Rough figures, taken from calculations and perturbed at random

Within approximate DFT-HSE06, a Si–Sc defect pair (Si(Hf)–Sc(Hf)) in baddeleyite-type hafnia is found to have a binding energy (positive = bound) for Sc(Hf)¹⁻ + Si(Hf)⁰ -> (Sc(Hf)–Si(Hf))¹⁻ of -0.02 eV.
Within approximate DFT-HSE06, a Ge–C defect pair (Ge(Zr)–C(O)) in m-zirconium dioxide is found to have a binding energy (positive = bound) for C(O)²⁻ + Ge(Zr)⁰ -> (C(O)–Ge(Zr))²⁻ of 1.62 eV.
A C–C defect pair (C(N)–C(N)) in c-boron nitride was studied in approximate DFT-HSE06, where its binding energy (positive = bound) for n-type limit, E_F = E_c equals -1.02 eV.
Within approximate DFT-HSE06, a vacancy–B defect pair (V(Si)–B(C)) in 4H-silicon carbide (remark: B_C–v_Si can rearrange into a lower defect; v_Si can rearrange into a lower defect) is found to have a binding energy (positive = bound) for B(C)¹⁻ + V(Si)²⁻ -> (B(C)–V(Si))³⁻ of 0.04 eV.
A vacancy–Ca defect pair (V(N)–Ca(Al)) in wurtzite aluminum nitride (P6_3mc) was studied in approximate DFT-HSE06, where its binding energy (positive = bound) for Ca(Al)¹⁻ + V(N)¹⁻ -> (Ca(Al)–V(N))²⁻ equals 0.67 eV.
A H–C defect pair (H(i)–C(O)) in monoclinic gallium(III) oxide was studied in approximate DFT-HSE06 (remark: C_O–H_i(+5) may not be converged; the host may rearrange around C_O–H_i(+5)), where its binding energy (positive = bound) for C(O)⁴⁺ + H(i)¹⁺ -> (C(O)–H(i))⁵⁺ equals -1.15 eV.
La on Sr's site next to Sc on Ti's site in tetragonal SrTiO3 (I4/mcm) was studied in approximate DFT-HSE06 (remark: sensitive to the host's soft mode; the perfect host can distort, which the reference lacks), where its binding energy (positive = bound) for E_F = E_v + E_g/2 equals -0.16 eV.
Cd on Ga's site next to In on Ga's site in wurtzite GaN (P63mc) was studied in approximate DFT-HSE06, where its binding energy (positive = bound) for Cd(Ga)¹⁺ + In(Ga)⁰ -> (Cd(Ga)–In(Ga))¹⁺ equals 0.34 eV.
Within approximate DFT-HSE06, a vacancy–S defect pair (V(P)–S(P)) in zinc blende gallium phosphide (F-43m) (remark: S_P–v_P(-1) can rearrange into a lower defect; the host may rearrange around S_P–v_P(-1); S_P–v_P can rearrange into a lower defect; v_P can rearrange into a lower defect) is found to have a binding energy (positive = bound) for S(P)¹⁺ + V(P)²⁻ -> (S(P)–V(P))¹⁻ of 0.79 eV.
Within approximate DFT-HSE06, an As–As defect pair (As(B)–As(B)) in cubic boron arsenide (F-43m) is found to have a binding energy (positive = bound) for As(B)¹⁺ + As(B)²⁺ -> (As(B)–As(B))³⁺ of -0.6 eV.
A F–In defect pair (F(i)–In(Si)) in c-silicon was studied in approximate DFT-HSE06, where its binding energy (positive = bound) for neutral pair from neutral constituents equals 1.61 eV.
Within approximate DFT-HSE06, a vacancy–C defect pair (V(S)–C(S)) in molybdenite (molybdenum disulphide) (P6_3/mmc) is found to have a binding energy (positive = bound) for p-type limit, E_F = E_v of 1.26 eV.
Within approximate DFT-HSE06, a B–As defect pair (B(C)–As(C)) in carbon (Fd-3m) is found to have a binding energy (positive = bound) for n-type limit, E_F = E_c of 0.46 eV.
A vacancy–F defect pair (V(Ge)–F(O)) in rutile germania (P4_2/mnm) was studied in approximate DFT-HSE06 (remark: F_O–v_Ge can rearrange into a lower defect; v_Ge(-4) may not be converged; v_Ge can rearrange into a lower defect), where its binding energy (positive = bound) for F(O)¹⁺ + V(Ge)⁴⁻ -> (F(O)–V(Ge))³⁻ equals 2.91 eV.
Within approximate DFT-HSE06, a vacancy–vacancy defect pair (V(Si)–V(O)) in quartz (silica) (P3_221) is found to have a binding energy (positive = bound) for neutral pair from neutral constituents of 5.02 eV.
Within approximate DFT-HSE06, F on O's site next to Zn on Sn's site in rutile SnO2 (P42/mnm) is found to have a binding energy (positive = bound) for F(O)¹⁺ + Zn(Sn)¹⁻ -> (F(O)–Zn(Sn))⁰ of 1.19 eV.
Within approximate DFT-HSE06, a vacancy of Al next to interstitial H in theta-Al2O3 (C2/m) is found to have a binding energy (positive = bound) for neutral pair from neutral constituents of 5.64 eV.
A Si–Al defect pair (Si(Ga)–Al(Ga)) in IGZO (P2/m) (an ordered alloy) was studied in approximate DFT-HSE06, where its binding energy (positive = bound) for neutral pair from neutral constituents equals 0.32 eV.
Within approximate DFT-HSE06, a vacancy–La defect pair (V(F)–La(Ca)) in calcium fluoride (Fm-3m) (remark: La_Ca–v_F(+2) is lower with its parts further apart) is found to have a binding energy (positive = bound) for La(Ca)¹⁺ + V(F)¹⁺ -> (La(Ca)–V(F))²⁺ of -0.9 eV.
Within approximate DFT-HSE06, a La–Al defect pair (La(Zr)–Al(Zr)) in HZO (Pc) (an ordered alloy) (remark: the host may rearrange around Al_Zr–La_Zr(0)) is found to have a binding energy (positive = bound) for Al(Zr)⁰ + La(Zr)⁰ -> (Al(Zr)–La(Zr))⁰ of 1.18 eV.
A Zn–Zn defect pair (Zn(In)–Zn(In)) in bixbyite indium(III) oxide was studied in approximate DFT-HSE06, where its binding energy (positive = bound) for Zn(In)¹⁻ + Zn(In)¹⁻ -> (Zn(In)–Zn(In))²⁻ equals -0.57 eV.
Within approximate DFT-HSE06, F on O's site next to Li on Be's site in wurtzite BeO (P63mc) is found to have a binding energy (positive = bound) for F(O)¹⁺ + Li(Be)⁰ -> (F(O)–Li(Be))¹⁺ of 0.82 eV.
A Si–Be defect pair (Si(As)–Be(Ga)) in zinc blende gallium arsenide (F-43m) was studied in approximate DFT-HSE06, where its binding energy (positive = bound) for Be(Ga)¹⁻ + Si(As)¹⁻ + h⁺ -> (Be(Ga)–Si(As))¹⁻ equals -0.39 eV.
Within approximate DFT-HSE06, a vacancy–vacancy defect pair (V(Zr)–V(O)) in zirconium silicate (I4_1/amd) (remark: v_Zr(-4) may not be converged) is found to have a binding energy (positive = bound) for V(O)²⁺ + V(Zr)⁴⁻ -> (V(O)–V(Zr))²⁻ of 3.51 eV.
A F–P defect pair (F(i)–P(Si)) in zinc blende SiGe (F-43m) (an ordered alloy) was studied in approximate DFT-HSE06 (remark: P_Si–F_i(+2) can rearrange into a lower defect; P_Si(+1) can rearrange into a lower defect; F_i(+1) can rearrange into a lower defect; F_i can rearrange into a lower defect), where its binding energy (positive = bound) for p-type limit, E_F = E_v equals -0.31 eV.
Within approximate DFT-HSE06, an O–C defect pair (O(N)–C(N)) in beta-silicon nitride (P6_3/m) (remark: the host may rearrange around O_N(0)) is found to have a binding energy (positive = bound) for neutral pair from neutral constituents of 2.9 eV.
A Se–O defect pair (Se(P)–O(P)) in cubic indium phosphide (F-43m) was studied in approximate DFT-HSE06, where its binding energy (positive = bound) for E_F = E_v + E_g/2 equals -0.32 eV.
A vacancy–Zr defect pair (V(O)–Zr(Sc)) in cubic scandia was studied in approximate DFT-HSE06, where its binding energy (positive = bound) for Zr(Sc)¹⁺ + V(O)⁰ -> (Zr(Sc)–V(O))¹⁺ equals 0.32 eV.
Mo on W's site next to a vacancy of W in 2H-WS2 (P63/mmc) was studied in approximate DFT-HSE06 (remark: Mo_W–v_W(-3) may not be converged; v_W(-3) may not be converged), where its binding energy (positive = bound) for Mo(W)⁰ + V(W)³⁻ -> (Mo(W)–V(W))³⁻ equals 0.24 eV.
A Te–Be defect pair (Te(As)–Be(Al)) in zinc blende aluminum arsenide (F-43m) was studied in approximate DFT-HSE06, where its binding energy (positive = bound) for E_F = E_v + E_g/2 equals 0.77 eV.
Within approximate DFT-HSE06, a vacancy–Cl defect pair (V(Zn)–Cl(Te)) in zinc telluride (F-43m) is found to have a binding energy (positive = bound) for neutral pair from neutral constituents of 2.64 eV.